Estimated by a model fitted to DFT

crystal & functional & remark & work of separation W_sep [J/m2] \\
\hline
hexagonal TiSe (10-10) on a fcc Rh (111) substrate & ML-estimated r2SCAN+rVV10 & - & 3.1 \\
trigonal BaMg2P2 (0001) on a cubic Cs2PtCl6 (111) substrate & ML-estimated r2SCAN+rVV10 & - & 0.7 \\
cubic V3Si (110) on a cubic ScS (100) substrate & ML-estimated r2SCAN+rVV10 & - & 2.2 \\
L10 NbIr (110) on a δ-ZnCl2 (100) substrate & ML-estimated r2SCAN+rVV10 & this method failed a lab check: work of separation & 1.5 \\
hexagonal ZnO (11-20) on a trigonal Sm2O2S (01-11) substrate & ML-estimated r2SCAN+rVV10 & - & 1.3 \\
cubic FeNi3 (111) on a rhombohedral Sb (0001) substrate & ML-estimated r2SCAN+rVV10 & - & 1.8 \\
trigonal SnSe2 (0001) on a hexagonal Sr3GaN3 (0001) substrate & ML-estimated r2SCAN+rVV10 & - & 0.6 \\
monoclinic HfS3 (001) on a monoclinic TaON (100) substrate & ML-estimated r2SCAN+rVV10 & - & 0.3 \\